Surrogate-model predictions

1. ZrTe2(0001) (P-3m1)/ScNi2(111) (Fd-3m) interface: estimated r²SCAN+rVV10 ideal work of separation (W_sep) 1.59 J m⁻²
2. Pnma Cr3C(011) on P4/mbm YB4(110): estimated r²SCAN+rVV10 ideal work of separation (W_sep) 4.67 J m⁻²
3. P63/mmc Os(0001) on Pm-3n Nb3Sn(100): estimated r²SCAN+rVV10 ideal work of separation (W_sep) 4.7 J m⁻²
4. Ru2B3(10-12) (P63/mmc)/MgH2(100) (P42/mnm) interface: estimated r²SCAN+rVV10 (remark: this method failed a lab check: work of separation) ideal work of separation (W_sep) 2.57 J m⁻²
5. Ta(110) (Im-3m)/TaGe2(10-11) (P6222) interface: estimated r²SCAN+rVV10 ideal work of separation (W_sep) 4.09 J m⁻²
6. V3S(101) (I-42m)/Nb3B2(110) (P4/mbm) interface: estimated r²SCAN+rVV10 ideal work of separation (W_sep) 3.86 J m⁻²
7. Rh(001) deposited on YSi(010) (CrB type): estimated r²SCAN+rVV10 (remark: this method has passed no lab check, and failed one on pairs that react) separation work 3.67 J m⁻²
8. ThTe(110) (Pm-3m)/B6As(10-11) (R-3m) interface: estimated r²SCAN+rVV10 (remark: this method failed a lab check: work of separation) ideal work of separation (W_sep) 2.69 J m⁻²
9. MgSe2(100) (Pa-3)/CuNbO3(110) (C2/m) interface: estimated r²SCAN+rVV10 ideal work of separation (W_sep) 1.03 J m⁻²
10. Nb2GaC(0001) (P63/mmc)/Nb5B6(010) (Cmmm) interface: estimated r²SCAN+rVV10 ideal work of separation (W_sep) 4.55 J m⁻²
11. RbLuO2(0001) (R-3m)/CdBr2(0001) (P63mc) [4H polytype] interface: estimated r²SCAN+rVV10 ideal work of separation (W_sep) 0.26 J m⁻²
12. TaP(101) (I41md)/Nb3S4(10-10) (P63/m) interface: estimated r²SCAN+rVV10 ideal work of separation (W_sep) 1.82 J m⁻²